# Approximate values from a learned model for real and hypothetical materials (not simulated directly)

1. rhombohedral ordered K0.5Na0.5SnCl3 (R3): ML-r²SCAN+rVV10 ΔE(VB1–VB2) 0.58 eV
2. monoclinic YZnInTe3 (P21/m): ML-r²SCAN+rVV10 ΔE(VB1–VB2) 0.25 eV
3. orthorhombic KCa2TaO4 (Pmn21): ML-r2SCAN meta-GGA ΔE(VB1–VB2) 0.05 eV
4. LiTb2RuO6 (P21/c): ML-r²SCAN+rVV10 ΔE(VB1–VB2) 0.00 eV
5. tetragonal AlTaO4 (I-4): ML-r²SCAN+rVV10 ΔE(VB1–VB2) 0.01 eV
6. triclinic Na3Li3Mo2H3Cl3O6 (P-1): ML-r2SCAN meta-GGA ΔE(VB1–VB2) 0.01 eV
7. triclinic Si3S5 (P-1): ML-r²SCAN+rVV10 ΔE(VB1–VB2) 0.22 eV
8. rhombohedral MgGeTe2 (R-3m): ML-r2SCAN meta-GGA ΔE(VB1–VB2) 0.97 eV
9. triclinic C9H17NO3 (P-1): ML-r²SCAN+rVV10 ΔE(VB1–VB2) 0.03 eV
10. cubic Mg2ZrInPoIr (F-43m): ML-r²SCAN+rVV10 ΔE(VB1–VB2) 0.01 eV
11. tetragonal Ba4SnTe5 (I4/mmm): ML-r²SCAN+rVV10 ΔE(VB1–VB2) 0.90 eV
12. monoclinic RbScCuCl5 (C2/c): ML-r²SCAN+rVV10 ΔE(VB1–VB2) 0.01 eV
13. triclinic C10H4Br4N2 (P-1): ML-r²SCAN+rVV10 ΔE(VB1–VB2) 0.05 eV
14. monoclinic Ag2SiSe3 (Cc): ML-r2SCAN meta-GGA ΔE(VB1–VB2) 0.10 eV
15. tetragonal Fr2K5O2Cl3 (I4/mmm): ML-r²SCAN+rVV10 ΔE(VB1–VB2) 0.00 eV
16. monoclinic SrZnSeO5 (C2/c): ML-r2SCAN meta-GGA ΔE(VB1–VB2) 0.10 eV
17. orthorhombic BaGa2O4 (Ama2): ML-r2SCAN meta-GGA ΔE(VB1–VB2) 0.01 eV
18. RaCa2As2 (P-3m1): ML-r²SCAN+rVV10 ΔE(VB1–VB2) 0.01 eV
19. Ba3Po2Te (P-3m1): ML-r²SCAN+rVV10 ΔE(VB1–VB2) 0.00 eV
20. RaAl2Sb2O7 (R32): ML-r2SCAN meta-GGA ΔE(VB1–VB2) 0.47 eV
21. Ba4SbPCl2 (P2/m): ML-r²SCAN+rVV10 ΔE(VB1–VB2) 0.03 eV
22. monoclinic Cs3BP2 (C2/c): ML-r²SCAN+rVV10 ΔE(VB1–VB2) 0.01 eV
23. HgGa2Br8 (C2/m): ML-r²SCAN+rVV10 ΔE(VB1–VB2) 0.01 eV
24. orthorhombic KZnGa2P3 (Ama2): ML-r2SCAN meta-GGA ΔE(VB1–VB2) 0.02 eV